Estimates for ideal, clean interfaces

1. Cmcm BaPdS2(110) on Fm-3m K2Se(111): surrogate r²SCAN+rVV10 work of separation 0.42 J/m²
2. foordite SnNb2O6(100) on antifluorite K2Te(111): surrogate r²SCAN+rVV10 work of separation 0.76 J/m²
3. orthorhombic GeSe(001) on rhombohedral RbDyO2(10-14): surrogate r²SCAN+rVV10 work of separation 0.56 J/m²
4. tetragonal Zr2Ni(110) on rhombohedral ScBO3(10-11): surrogate r²SCAN+rVV10 (remark: this method failed a lab check: work of separation) work of separation 1.19 J/m²
5. α-Ta(110) on orthorhombic CaSnO3(100): surrogate r²SCAN+rVV10 (remark: this method failed a lab check: work of separation) work of separation 3.61 J/m²
6. CuAu-type NbIr(101) on cubic SrPd2(111): surrogate r²SCAN+rVV10 work of separation 2.58 J/m²
7. hexagonal Hf(10-10) on tetragonal Hf3Ge2(111): surrogate r²SCAN+rVV10 work of separation 3.85 J/m²
8. delafossite PtCoO2(01-12) on tetragonal BaS3(101): surrogate r²SCAN+rVV10 (remark: this method failed a lab check: work of separation) work of separation 0.89 J/m²
9. rhombohedral PdCoO2(01-15) on Mn5Si3-type Y5Si3(0001): surrogate r²SCAN+rVV10 work of separation 3.99 J/m²
10. hexagonal BeO(11-20) on rhombohedral Ca2Pt3O8(0001): surrogate r²SCAN+rVV10 work of separation 0.52 J/m²
11. orthorhombic BaZnF4(010) on orthorhombic Sr3GeO(100): surrogate r²SCAN+rVV10 work of separation 0.8 J/m²
12. Im-3m Li(100) on Fm-3m MgO(100): surrogate r²SCAN+rVV10 (remark: this method failed a lab check: work of separation) work of separation 0.49 J/m²
13. cubic Li2AgSb(110) on cubic CaF2(110): surrogate r²SCAN+rVV10 work of separation 0.93 J/m²
14. hexagonal LiPd(10-10) on chalcopyrite CaGeN2(001): surrogate r²SCAN+rVV10 (remark: this method failed a lab check: work of separation) work of separation 2.1 J/m²
15. λ-LaBO3(011) on rhombohedral Ba3As2O8(0001): surrogate r²SCAN+rVV10 work of separation 1.16 J/m²
16. B2 TlCl(100) on stannite-type Ag2ZnSnS4(001): surrogate r²SCAN+rVV10 work of separation 0.51 J/m²
17. cubic BAs(110) on hexagonal CaAgP(10-10): surrogate r²SCAN+rVV10 work of separation 1.24 J/m²
18. cubic TaN(100) on tetragonal BaHI(001): surrogate r²SCAN+rVV10 (remark: this method failed a lab check: work of separation) work of separation 0.35 J/m²
19. face-centered cubic Pd(111) on trigonal GeO2(10-11): surrogate r²SCAN+rVV10 (remark: this method failed a lab check: work of separation) work of separation 2.13 J/m²
20. R-3m PdCoO2(01-15) on P63/mmc Ti3SiC2(0001): surrogate r²SCAN+rVV10 work of separation 5.12 J/m²
21. Cmce KO(110) on R-3m NaRhO2(10-14): surrogate r²SCAN+rVV10 work of separation 0.91 J/m²
22. hexagonal Ti2InN(0001) on body-centered cubic Mo(111): surrogate r²SCAN+rVV10 work of separation 4.5 J/m²
23. Be(0001) on an Al-terminated Nb2AlC(0001) substrate: surrogate r²SCAN+rVV10 (remark: this method has passed no lab check, and failed one on pairs that react) work of separation 2.75 J/m²
24. cubic VH2(110) on quartz-type AlAsO4(01-12): surrogate r²SCAN+rVV10 (remark: this method failed a lab check: work of separation) work of separation 2.07 J/m²